1. ordered Mg0.8Zn0.2O (C2/m, #12), N(O), optimal growth conditions for forming the defect: ML-r2SCAN with HSE06 band edges (remark: further charges may be stable) formation energy with Fermi level in mid gap 2.56 eV
2. magnesium zirconate (R-3, #148), H(i): an ML model of the study of a defect (r2SCAN, against HSE06's band edges, with one trapped carrier's self-interaction removed) (remark: further charges may be stable) defect's formation energy in mid-gap, under the growth that favours it 0.85 eV
3. Cd4Te3S (Pmm2), F on S's site, in the growth that favours it most: ML-r2SCAN+rVV10 with HSE06 band edges (remark: further charges may be stable) formation energy with Fermi level in mid gap 0.96 eV
4. Al2ZrO5 (P-1, #2), Al(i), optimal growth conditions for forming the defect: ML-r2SCAN with HSE06 band edges (remark: further charges may be stable) formation energy with Fermi level in mid gap -1.02 eV
5. ordered ArSe1.75S0.25 (R-3, #148), V(Se), optimal growth conditions for forming the defect: ML-r2SCAN+rVV10 with HSE06 band edges (remark: further charges may be stable) formation energy with Fermi level in mid gap 0.64 eV
6. Ba2SiAs4 (I-42d, #122), V(Si), optimal growth conditions for forming the defect: ML-r2SCAN+rVV10 with HSE06 band edges (remark: further charges may be stable) formation energy with Fermi level in mid gap 1.16 eV
7. SrP3 (C2/m, #12), H(i), optimal growth conditions for forming the defect: ML-r2SCAN with HSE06 band edges (remark: further charges may be stable) formation energy with Fermi level in mid gap 1.16 eV
8. ordered Zn0.5Hg0.5S (R3, #146), Cu(i): an ML model of the study of a defect (r2SCAN, against HSE06's band edges) (remark: further charges may be stable) defect's formation energy in mid-gap, under the growth that favours it 0.53 eV
9. CsLaMgTe3 (Cmcm, #63), Cu(Mg): an ML model of the study of a defect (r2SCAN, against HSE06's band edges, with one trapped carrier's self-interaction removed) (remark: further charges may be stable) defect's formation energy in mid-gap, under the growth that favours it 0.20 eV
10. Ba3SnP3 (P2_1/c, #14), C(P), optimal growth conditions for forming the defect: ML-r2SCAN+rVV10 with HSE06 band edges (remark: further charges may be stable) formation energy with Fermi level in mid gap 3.27 eV
11. MgHgTe2 (I-42d), As on Hg's site, in the growth that favours it most: ML-r2SCAN+rVV10 with HSE06 band edges (remark: further charges may be stable) formation energy with Fermi level in mid gap 1.16 eV
12. BiInSe3 (R3m, #160), Li(Bi), optimal growth conditions for forming the defect: ML-r2SCAN+rVV10 with HSE06 band edges (remark: further charges may be stable) formation energy with Fermi level in mid gap 0.22 eV
13. MgZn3S4 (I4/mmm), Zn vacancy, in the growth that favours it most: ML-r2SCAN+rVV10 with HSE06 band edges (remark: further charges may be stable) formation energy with Fermi level in mid gap 0.27 eV
14. Ca2Ge3O8 (C2/m, #12), Li(Ca), optimal growth conditions for forming the defect: ML-r2SCAN with HSE06 band edges (remark: further charges may be stable) formation energy with Fermi level in mid gap 0.79 eV
15. barium triselenide (P-42_1m, #113), F(Se), optimal growth conditions for forming the defect: ML-r2SCAN+rVV10 with HSE06 band edges (remark: further charges may be stable) formation energy with Fermi level in mid gap 1.30 eV
16. RbCo2S3 (R-3m, #166), V(Rb), optimal growth conditions for forming the defect: ML-r2SCAN with HSE06 band edges (remark: further charges may be stable) formation energy with Fermi level in mid gap 0.27 eV
17. TaSb3O8 (Pc, #7), C(Sb): an ML model of the study of a defect (r2SCAN, against HSE06's band edges, with one trapped carrier's self-interaction removed) (remark: further charges may be stable) defect's formation energy in mid-gap, under the growth that favours it 3.08 eV
18. diindium pentatelluride (I4/m, #87), V(Te), optimal growth conditions for forming the defect: ML-r2SCAN+rVV10 with HSE06 band edges (remark: further charges may be stable) formation energy with Fermi level in mid gap 1.15 eV
19. TlAl3N4 (P-43m, #215), V(Tl), optimal growth conditions for forming the defect: ML-r2SCAN with HSE06 band edges (remark: further charges may be stable) formation energy with Fermi level in mid gap 5.32 eV
20. PtSn11O24 (Pmmm, #47), Ti(Pt), optimal growth conditions for forming the defect: ML-r2SCAN with HSE06 band edges (remark: further charges may be stable) formation energy with Fermi level in mid gap 0.17 eV
21. Ac2Hf3MgO10 (Pmma, #51), F(O), optimal growth conditions for forming the defect: ML-r2SCAN with HSE06 band edges (remark: further charges may be stable) formation energy with Fermi level in mid gap -1.39 eV
22. In3PTe4 (P6_3, #173), In(i), optimal growth conditions for forming the defect: ML-r2SCAN with HSE06 band edges (remark: further charges may be stable) formation energy with Fermi level in mid gap 0.94 eV
23. KSbO(OH)4 (R3, #146), V(K), optimal growth conditions for forming the defect: ML-r2SCAN with HSE06 band edges (remark: further charges may be stable) formation energy with Fermi level in mid gap 1.45 eV
24. Hf3GeO8 (P-43m, #215), N(O), optimal growth conditions for forming the defect: ML-r2SCAN with HSE06 band edges (remark: further charges may be stable) formation energy with Fermi level in mid gap 1.90 eV
25. Rb2Li4Gd4S9 (C2/m, #12), Ba(Rb), optimal growth conditions for forming the defect: ML-r2SCAN with HSE06 band edges (remark: further charges may be stable) formation energy with Fermi level in mid gap -0.81 eV
26. MgAu2Se2 (I41/amd), Mg on Au's site, in the growth that favours it most: ML-r2SCAN+rVV10 with HSE06 band edges (remark: further charges may be stable) formation energy with Fermi level in mid gap 1.43 eV
27. gallium(III) nitride (P4_2/mnm, #136), C(N), optimal growth conditions for forming the defect: ML-r2SCAN with HSE06 band edges (remark: further charges may be stable) formation energy with Fermi level in mid gap 2.12 eV
28. ScAs3Se6 (C2/c, #15), V(As), optimal growth conditions for forming the defect: ML-r2SCAN+rVV10 with HSE06 band edges (remark: further charges may be stable) formation energy with Fermi level in mid gap 0.49 eV
29. La2Ag2O2TeSe (P4mm), Mg on La's site, in the growth that favours it most: ML-r2SCAN with HSE06 band edges (remark: further charges may be stable) formation energy with Fermi level in mid gap 0.72 eV
30. Bi2Te2Se (R-3m, #166), Ni(i), optimal growth conditions for forming the defect: ML-r2SCAN+rVV10 with HSE06 band edges (remark: further charges may be stable) formation energy with Fermi level in mid gap 1.03 eV
31. lead hydroxide chloride (C2/m, #12), N(O), optimal growth conditions for forming the defect: ML-r2SCAN+rVV10 with HSE06 band edges (remark: further charges may be stable) formation energy with Fermi level in mid gap 2.79 eV
32. SrY2O4 (Pnma), interstitial H: an ML model of the study of a defect (r2SCAN, against HSE06's band edges, with one trapped carrier's self-interaction removed) (remark: further charges may be stable) defect's formation energy in mid-gap, under the growth that favours it 0.81 eV